Task: estimate the ML-r²SCAN+rVV10 with HSE06 band edges result for I41/amd HfSiO4(100) on I-42d CuGaS2(110).
Answer: valence-band offset (HfSiO4 minus CuGaS2) -3.50 eV

Task: estimate the ML-r²SCAN+rVV10 with HSE06 band edges result for R-3m NiBr2(0001) on F-43m HfPdSn(110).
Answer: valence-band offset (NiBr2 minus HfPdSn) -1.96 eV

Q: What does ML-r²SCAN+rVV10 with HSE06 band edges give for a cubic GaP(110)/cubic BaS(110) junction, lattice match 3?
A: The valence-band offset (GaP minus BaS) is 1.35 eV.

Q: What does ML-r²SCAN+rVV10 with HSE06 band edges give for a SiC(110) [F-43m]/tetragonal Ag4SiO4(101) junction?
A: The valence-band offset (SiC minus Ag4SiO4) is 0.30 eV.

Task: estimate the ML-r²SCAN+rVV10 with HSE06 band edges result for a monoclinic La2Si2O7(011)/orthorhombic InS(100) junction, lattice match 2.
Answer: valence-band offset (La2Si2O7 minus InS) 0.35 eV

Q: What does ML-r²SCAN+rVV10 with HSE06 band edges give for a trigonal HfS2(0001)/cubic GaP(110) junction?
A: The valence-band offset (HfS2 minus GaP) is -1.02 eV.

Q: What does ML-r²SCAN+rVV10 with HSE06 band edges give for an orthorhombic GeS(100)/tetragonal Ca4Sb2O(001) junction, lattice match 2?
A: The valence-band offset (GeS minus Ca4Sb2O) is -0.84 eV.

Q: What does ML-r²SCAN+rVV10 with HSE06 band edges give for an orthorhombic MgSiN2(010)/hexagonal CdSe(10-10) junction?
A: The valence-band offset (MgSiN2 minus CdSe) is -1.05 eV.

Task: estimate the ML-r²SCAN+rVV10 with HSE06 band edges result for a cubic GaP(110)/cubic NiO(100) junction.
Answer: valence-band offset (GaP minus NiO) 0.46 eV

Q: What does ML-r²SCAN+rVV10 with HSE06 band edges give for Pnma Sr2Si(001) on I-42d CuBS2(110)?
A: The valence-band offset (Sr2Si minus CuBS2) is 1.54 eV.

Q: What does ML-r²SCAN+rVV10 with HSE06 band edges give for a rhombohedral Cs2O(0001)/cubic RbHgF3(110) junction?
A: The valence-band offset (Cs2O minus RbHgF3) is 1.88 eV.

Task: estimate the ML-r²SCAN+rVV10 with HSE06 band edges result for P43212 ZnP2(001) on Ia-3 Lu2O3(100).
Answer: valence-band offset (ZnP2 minus Lu2O3) 2.40 eV

Q: What does ML-r²SCAN+rVV10 with HSE06 band edges give for a cubic PbS(100)/orthorhombic BaCu4S3(011) junction?
A: The valence-band offset (PbS minus BaCu4S3) is -0.05 eV.

Q: What does ML-r²SCAN+rVV10 with HSE06 band edges give for Fd-3m CoCr2O4(111) on Fm-3m CaF2(111), fit 2?
A: The valence-band offset (CoCr2O4 minus CaF2) is 4.24 eV.

Q: What does ML-r²SCAN+rVV10 with HSE06 band edges give for I4/mmm Sr2ZnN2(001) on P-3m1 CaMg2As2(10-11), fit 2?
A: The valence-band offset (Sr2ZnN2 minus CaMg2As2) is -0.47 eV.

Task: estimate the ML-r²SCAN+rVV10 with HSE06 band edges result for a tetragonal FeF2(110)/orthorhombic ZnCl2(010) junction.
Answer: valence-band offset (FeF2 minus ZnCl2) 2.48 eV

Task: estimate the ML-r²SCAN+rVV10 with HSE06 band edges result for a rhombohedral CaSnF6(01-12)/trigonal BaMg2Bi2(0001) junction, lattice match 2.
Answer: valence-band offset (CaSnF6 minus BaMg2Bi2) -7.25 eV

Q: What does ML-r²SCAN+rVV10 with HSE06 band edges give for a tetragonal Cu2CdSiTe4(110)/monoclinic SrBiO3(10-1) junction?
A: The valence-band offset (Cu2CdSiTe4 minus SrBiO3) is 0.43 eV.

Task: estimate the ML-r²SCAN+rVV10 with HSE06 band edges result for a rhombohedral YOF(0001)/cubic CdF2(111) junction.
Answer: valence-band offset (YOF minus CdF2) 2.12 eV

Task: estimate the ML-r²SCAN+rVV10 with HSE06 band edges result for a hexagonal Li3N(10-10)/cubic Rb2Te(111) junction.
Answer: valence-band offset (Li3N minus Rb2Te) 1.20 eV

Q: What does ML-r²SCAN+rVV10 with HSE06 band edges give for a cubic ThO2(110)/orthorhombic ZnCl2(110) junction?
A: The valence-band offset (ThO2 minus ZnCl2) is 0.54 eV.

Task: estimate the ML-r²SCAN+rVV10 with HSE06 band edges result for a trigonal ThCu2P2(0001)/orthorhombic NdBO3(011) junction (remark: 4f levels left out).
Answer: valence-band offset (ThCu2P2 minus NdBO3) 2.48 eV

Task: estimate the ML-r²SCAN+rVV10 with HSE06 band edges result for R-3m KErTe2(10-14) on R-3 CaPtF6(01-12), fit 3 (remark: 4f levels left out).
Answer: valence-band offset (KErTe2 minus CaPtF6) 3.83 eV

Task: estimate the ML-r²SCAN+rVV10 with HSE06 band edges result for a rhombohedral Al2O3(01-12)/tetragonal AgTaF6(001) junction.
Answer: valence-band offset (Al2O3 minus AgTaF6) 1.44 eV

Q: What does ML-r²SCAN+rVV10 with HSE06 band edges give for an orthorhombic Ca2Si(100)/cubic AgSbF6(100) junction?
A: The valence-band offset (Ca2Si minus AgSbF6) is 3.36 eV.

Q: What does ML-r²SCAN+rVV10 with HSE06 band edges give for I-42d CuBS2(110) on Pbca HfO2(010), fit 2?
A: The valence-band offset (CuBS2 minus HfO2) is 3.08 eV.

Task: estimate the ML-r²SCAN+rVV10 with HSE06 band edges result for a cubic AlP(110)/orthorhombic LaGaO3(001) junction.
Answer: valence-band offset (AlP minus LaGaO3) 3.01 eV

Task: estimate the ML-r²SCAN+rVV10 with HSE06 band edges result for a tetragonal KN3(112)/cubic SrTiO3(100) junction.
Answer: valence-band offset (KN3 minus SrTiO3) 0.20 eV

Q: What does ML-r²SCAN+rVV10 with HSE06 band edges give for a monoclinic InNbO4(010)/cubic ZnS(100) junction?
A: The valence-band offset (InNbO4 minus ZnS) is -1.94 eV.

Task: estimate the ML-r²SCAN+rVV10 with HSE06 band edges result for a cubic ZnTe(110)/tetragonal LaOF(101) junction, lattice match 2.
Answer: valence-band offset (ZnTe minus LaOF) 2.53 eV

Task: estimate the ML-r²SCAN+rVV10 with HSE06 band edges result for a cubic SrO(100)/tetragonal BaWO4(001) junction.
Answer: valence-band offset (SrO minus BaWO4) 2.12 eV

Q: What does ML-r²SCAN+rVV10 with HSE06 band edges give for I-42d SiO2(101) on P63/mmc MoTe2(0001)?
A: The valence-band offset (SiO2 minus MoTe2) is -4.40 eV.